Calculated results with some random noise added

zinc-blende boron nitride (space group F-43m, no. 216), migration of the Y(B)–V(B) pair, q = -3 | approximate r²SCAN | E_mig for 3D diffusion: 4.87 eV
zinc-blende gallium monoarsenide (space group F-43m, no. 216), Sn on the Ga site neighboring a H interstitial | approximate HSE06 | pairing energy (positive if bound) for neutral pair from neutral constituents: 1.17 eV
SiC (space group P63mc), Al migration by the interstitial mechanism, 4H, charge +1 | approximate HSE06 | barrier to migration along the (0 0 1) plane: 1.63 eV
diamond-cubic germanium (space group Fd-3m, no. 227), substitutional Al neighboring substitutional C | approximate HSE06 | pairing energy (positive if bound) for Al(Ge)′ + C(Ge)× -> (Al(Ge)–C(Ge))′: 0.4 eV
beta-Si3N4 (space group P63/m), O on N's site next to interstitial H | approximate HSE06 (remark: the host may rearrange around O_N–H_i(-4); some electrons of O_N–H_i(-4) may be the host's own; O_N–H_i(-4) may not be converged; the host may rearrange around O_N(-3); some electrons of O_N(-3) may be the host's own) | pairing energy (positive if bound) for O(N)′′′ + H(i)′ -> (O(N)–H(i))′′′′: -1.22 eV
hafnium zirconate (space group Pc, no. 7), vacancy on the O sublattice neighboring a vacancy on the O sublattice, atomically ordered alloy | approximate HSE06 | pairing energy (positive if bound) for neutral pair from neutral constituents: 0.06 eV
diamond (carbon), lattice vacancy neighboring a lattice vacancy | approximate HSE06 | (-1/-2) CTL above the VBM: 3.23 eV
bcc elemental tantalum (space group Im-3m, no. 229), migration of the Co(Ta)–V(Ta) pair | approximate r²SCAN | E_mig for 3D diffusion: 1.13 eV
w-aluminium nitride, C on the N site | approximate HSE06 (remark: C_N(+4) may not be converged) | (+4/+1) CTL above the VBM: 0.38 eV
tetragonal tin(II) oxide, Na on the Sn site neighboring a vacancy on the O sublattice | approximate HSE06 | pairing energy (positive if bound) for neutral pair from neutral constituents: 0.51 eV
monoclinic HfO2 (space group P21/c), Mg on Hf's site next to W on Hf's site | approximate HSE06 (remark: the host may rearrange around Mg_Hf–W_Hf(+2)) | pairing energy (positive if bound) for Mg(Hf)× + W(Hf)•• -> (Mg(Hf)–W(Hf))••: 0.09 eV
diamond cubic elemental silicon, substitutional N neighboring an O interstitial | approximate HSE06 | pairing energy (positive if bound) for N(Si)• + O(i)× -> (N(Si)–O(i))•: 0.69 eV
bulk 2H-tungsten(IV) sulfide (space group P6_3/mmc, no. 194), Mo interstitial migration, q = 0 | approximate r²SCAN (remark: r2SCAN's barrier changed by -0.24 eV from the smaller supercell to the larger, so it may not be converged in the cell's size; In r2SCAN, at the lowest form or the saddle, the supercell's whole layers have slid past each other by 0.3 Å, which one atom in a real crystal can't cause, so the real barrier may differ) | barrier to migration along the (0 0 1) plane: 0.26 eV
α-quartz germanium(IV) oxide (space group P3_121, no. 152), Hf on the Ge site neighboring Y on the Ge site | approximate HSE06 (remark: Hf_Ge–Y_Ge(0) is lower with its parts further apart; Hf_Ge–Y_Ge(-1) is lower with its parts further apart) | acceptor ionization energy (0/-1): 1.75 eV
CuAu-I ordered InGaAs2 (space group P-4m2), Te on As's site next to interstitial H, an ordered alloy | approximate HSE06 (remark: the host may rearrange around Te_As–H_i(0)) | pairing energy (positive if bound) for neutral pair from neutral constituents: 0.53 eV
A-type lanthanum sesquioxide, Ge on the La site neighboring Si on the La site | approximate HSE06 | pairing energy (positive if bound) for neutral pair from neutral constituents: 2.69 eV
alpha-aluminum(III) oxide (space group R-3c, no. 167), Ga on the Al site neighboring a vacancy on the Al sublattice | approximate HSE06 (remark: Ga_Al–v_Al can rearrange into a lower defect; v_Al can rearrange into a lower defect) | pairing energy (positive if bound) for Ga(Al)× + V(Al)× -> (Ga(Al)–V(Al))×: 0.2 eV
ZnS (space group F-43m), Na migration by the vacancy mechanism, zinc-blende, on Zn's site, paired with a vacancy of Zn, charge -3 | approximate r²SCAN (remark: The guest and the vacancy have formal charges of one sign, so they may repel, and be kept together only by the definition; In r2SCAN a form with the empty site further from the guest, or the host further rearranged, lies up to 0.3 eV below the lowest compact form; The r2SCAN search in 216 sites also met a path whose top is at only about 0.9 eV) | E_mig for 3D diffusion: 0.81 eV
orthorhombic disilicon dinitride oxide (space group Cmc2_1, no. 36), Ag interstitial migration, q = 0, unpaired electrons: 1 | approximate r²SCAN | E_m along [0 0 1]: 0.27 eV
α-quartz silicon(IV) oxide (space group P3_221, no. 154), Ga on the Si site neighboring Hf on the Si site | approximate HSE06 (remark: Ga_Si–Hf_Si(+1) has rearranged away from the named sites; the host may rearrange around Ga_Si–Hf_Si(+1)) | pairing energy (positive if bound) for Ga(Si)• + Hf(Si)× -> (Ga(Si)–Hf(Si))•: 0.42 eV
zinc-blende CdTe (space group F-43m), As on Te's site next to a vacancy of Cd | approximate HSE06 (remark: the host may rearrange around As_Te–v_Cd(0); As_Te–v_Cd can rearrange into a lower defect) | pairing energy (positive if bound) for neutral pair from neutral constituents: 0.52 eV
zinc-blende InP (space group F-43m), Be on In's site next to Zn on In's site | approximate HSE06 (remark: the host may rearrange around Be_In–Zn_In(0)) | pairing energy (positive if bound) for neutral pair from neutral constituents: 0.37 eV
ordered crystalline indium gallium zinc oxide (space group P2/m, no. 10), Sb interstitial migration, q = +3 | approximate HSE06 (remark: In r2SCAN a form with the displaced host atom further from the guest, or the host further rearranged, lies up to 0.3 eV below the lowest compact form) | E_m along [0 1 0]: 1.47 eV
bixbyite In2O3 (space group Ia-3), N on O's site next to Zn on In's site | approximate HSE06 | (+2/+1) CTL below the CBM: 0.5 eV
bixbyite scandium sesquioxide (space group Ia-3, no. 206), Ti interstitial migration, q = +2, unpaired electrons: 2 | approximate HSE06 | E_mig for 3D diffusion: 1.99 eV
wurtzite beryllium monoxide (space group P6_3mc, no. 186), Cr interstitial migration, q = +3, unpaired electrons: 3 | approximate r²SCAN | barrier to migration along the (0 0 1) plane: 2.4 eV
cubic boron monoarsenide (space group F-43m, no. 216), As-on-B antisite defect neighboring an As-on-B antisite defect | approximate HSE06 | (+3/+2) CTL below the CBM: 1.73 eV
cubic yttrium sesquioxide, Ge on the Y site neighboring a H interstitial | approximate HSE06 (remark: some electrons of Ge_Y–H_i(-4) may be the host's own; some electrons of Ge_Y(-3) may be the host's own) | pairing energy (positive if bound) for E_F at the CBM: -0.87 eV
ordered zinc-blende SiGe (space group F-43m, no. 216), H interstitial migration, q = +1 | approximate r²SCAN | E_mig for 3D diffusion: 0.92 eV
monoclinic zirconium(IV) oxide (space group P2_1/c, no. 14), C on the O site neighboring Mg on the Zr site | approximate HSE06 | (+4/+2) CTL above the VBM: 2.67 eV
hafnium(IV) silicate (space group I4_1/amd, no. 141), N on the O site neighboring a H interstitial | approximate HSE06 | pairing energy (positive if bound) for N(O)′ + H(i)• -> (N(O)–H(i))×: 2.02 eV
rutile (titanium(IV) oxide), Ga on the Ti site neighboring Ga on the Ti site | approximate HSE06 (remark: sensitive to the host's soft mode; Ga_Ti–Ga_Ti can rearrange into a lower defect) | pairing energy (positive if bound) for Ga(Ti)× + Ga(Ti)× -> (Ga(Ti)–Ga(Ti))×: 0.23 eV